Estimated by a model fitted to DFT

4H-SiC, one Cr atom in an interstitial position and a single Re atom replacing Si side by side | ML-HSE06 (remark: shallow levels aren't counted) | ε(+2/+1) − E_V: 0.9 eV
alpha-Al2O3 [R-3c], Ni_Al-V_Al complex | ML-estimated HSE06 (remark: shallow levels aren't counted) | -3/-4 ionization level above the VBM: 3.44 eV
monoclinic HfO2, nearest-neighbor pair of magnesium substituting for hafnium and lutetium replacing a hafnium atom | surrogate HSE06 (remark: shallow levels aren't counted) | transition level for 0/-1 relative to the VBM: 0.94 eV